Provenance: each value below was estimated by a machine-learned model emulating the named method, and none was calculated or measured. Some random noise has been added.

According to ML-HSE06, the binding energy (positive if they attract) (between neutral defects) for interstitial N next to interstitial Na in cubic Y2O3 (Ia-3) equals about 3.98 eV.
The entry for a beryllium substitutional on hafnium paired with the nitrogen interstitial in HfO4Zr (#7, ordered alloy structure) records the ML-HSE06 E_bind (neutral defects, positive if bound) as 3.2 eV.
The E_bind (energy cost of separating the pair) for neutral pair from neutral constituents obtained with ML-HSE06 for a pair made of interstitial titanium and oxygen-site arsenic in α-quartz GeO₂ (No. 152) is 2.10 eV.
If ML-HSE06 is used for In on Ge's site next to interstitial Cu in alpha-quartz GeO2 (P3121), the resulting complex binding energy (positive means attraction) for neutral pair from neutral constituents is about 4.7 eV.
Evaluating the binding energy (positive if they attract) (between neutral defects) for a vacancy of La next to Pt on La's site in hexagonal La2O3 (P-3m1) with ML-HSE06 gives -0.83 eV.
For a system consisting of a nearest-neighbor V_Sr–N_O pair in tetragonal SrTiO3 (I4/mcm, no. 140), the ML-HSE06 pairing energy (> 0 is attractive) for neutral defects is -0.9 eV.
Checked the ML-HSE06 binding energy (positive if they attract) (between neutral defects) for a Ru–Ni defect pair (Ru_i–Ni_B) in h-BN (P6_3/mmc, hexagonal) and got 2.2 eV.
With exchange and correlation described by ML-HSE06, the association energy (neutral defects, positive = bound) for the Pt_i–Au_i pair in cubic ZnSe is 2.3 eV.
[ML-HSE06] The pairing energy for neutral pair from neutral constituents (positive means attraction) for Si incorporated on the Ga sublattice next to an interstitial Ni atom in cubic gallium arsenide is about 0.37 eV.
ML-HSE06 | the C_O–V_La complex in hexagonal La2O3 | binding energy E_b (neutral pair from neutral constituents, positive = bound) | 2.80 eV
Here the E_bind (neutral defects, positive if bound) for Cu on C's site next to interstitial Cr in C (Fd-3m) is given by ML-HSE06 as 5.27 eV.
Within ML-HSE06, the binding energy for a single Sc adatom adjacent to Cu on the Te sublattice in single-layer MoTe2 (remark: all defects neutral) comes to about 1.4 eV.
According to ML-HSE06, the binding energy (neutral pair from neutral constituents, positive means attraction) for Ge on B's site next to Si on B's site in h-BN (P63/mmc) equals 1.5 eV.
If ML-HSE06 is used for the Mo-vacancy pair (Mo_i–V_O) in monoclinic hafnium oxide, the resulting binding energy (positive if they attract) (between neutral defects) is about 1.8 eV.
This section concerns interstitial Li neighboring interstitial Au in monoclinic zirconium(IV) oxide, whose binding energy of the complex for neutral pair from neutral constituents (> 0 is attractive) in ML-HSE06 is 2.7 eV.
If you need the association energy (neutral defects, isolated defects minus complex) for the Ag–Ti complex (Ag_i–Ti_i) in ZnGaInO4 (P2/m, chemically ordered alloy), ML-HSE06 gives 0.4 eV.
